Surrogate-model predictions

monoclinic ordered Hf0.5Zr0.5O2 (space group Pc), Zn–N defect pair (Zn_{Hf}–N_{O}), an ordered alloy; estimated HSE06 hybrid DFT; E_bind (E_F at midgap, positive = bound) -0.33 eV
wurtzite AlN (space group P63mc), Fe on Al's site next to Mo on Al's site; ML-estimated HSE06 hybrid DFT; E_bind (Fe_{Al}^{-} + Mo_{Al}^{0} ⇌ (Fe_{Al}–Mo_{Al})^{-}, positive = bound) 0.45 eV
2H-MoS2 (space group P63/mmc), Sr on Mo's site next to a vacancy of Mo; ML-estimated HSE06 hybrid DFT; E_bind (E_F at midgap, positive = bound) 2.01 eV
cubic ZnTe, Mg–Ca defect pair (Mg_{Zn}–Ca_{Zn}); ML-estimated HSE06 hybrid DFT; E_bind (neutral pair from neutral constituents, positive = bound) 0.04 eV
low quartz (SiO2), Mg–Cu defect pair (Mg_{Si}–Cu_{Si}); ML-HSE06 hybrid DFT; E_bind (neutral pair from neutral constituents, positive = bound) 2.82 eV
WS2 (space group P63/mmc), Cd migration by the interstitial mechanism, bulk 2H, charge +2; estimated HSE06 hybrid DFT; migration barrier 0.62 eV
monoclinic ZrO2 (space group P21/c), In on Zr's site next to Y on Zr's site; estimated HSE06 hybrid DFT; E_bind (In_{Zr}^{0} + Y_{Zr}^{0} ⇌ (In_{Zr}–Y_{Zr})^{0}, positive = bound) 1.16 eV
cubic Sc2O3 (space group Ia-3), S on O's site next to interstitial Cu; ML-estimated HSE06 hybrid DFT; E_bind (S_{O}^{0} + Cu_{i}^{-} ⇌ (S_{O}–Cu_{i})^{-}, positive = bound) 0.74 eV